Estimated by a model fitted to DFT

ML-estimated r2SCAN+rVV10 predicts that hexagonal Si3N4(10-10) deposited on RbErS2(0001) has an interface separation energy of 0.6 J m⁻².
ML-estimated r2SCAN+rVV10 gives Ni3S2(10-11) deposited on AuSn4(010) an interface separation energy of 0.9 J m⁻².
ML-estimated r2SCAN+rVV10 gives Ba2ZnAs2(010) deposited on BaZrO3(100) an interface separation energy of 0.7 J m⁻².
ML-estimated r2SCAN+rVV10 gives Cu(100) deposited on ZnAl2Se4(001) (remark: this method failed a lab check: work of separation) an interface separation energy of 1.3 J m⁻².
ML-estimated r2SCAN+rVV10 predicts that Be(0001) deposited on Ti3AlN(111) has an interface separation energy of 3.8 J m⁻².
ML-estimated r2SCAN+rVV10 gives I4/m Ti5Se4(110) on I23 Bi12GeO20(110) (remark: this method failed a lab check: work of separation) an interface separation energy of 1.2 J m⁻².
ML-estimated r2SCAN+rVV10 predicts that P-421m BaS3(001) on I41/a HfGeO4(001) has an interface separation energy of 0.6 J m⁻².
ML-estimated r2SCAN+rVV10 gives Ca2SnO4(010) deposited on Bi2Al4O9(100) an interface separation energy of 1.5 J m⁻².
ML-estimated r2SCAN+rVV10 predicts that Co(0001) in contact with PtSi(210) (MnP type) (remark: this method has passed no lab check, and failed one on pairs that react) has a work of interfacial separation per unit area of 2.9 J m⁻².
ML-estimated r2SCAN+rVV10 gives WSi2(001) deposited on KZnF3(100) (remark: this method failed a lab check: work of separation) an interface separation energy of 1.2 J m⁻².
ML-estimated r2SCAN+rVV10 gives Ag(100) deposited on Cd(0001) an interface separation energy of 1.7 J m⁻².
ML-estimated r2SCAN+rVV10 gives Mn5Ge3(10-10) deposited on Sr4As2O(001) (remark: this method failed a lab check: work of separation) an interface separation energy of 0.9 J m⁻².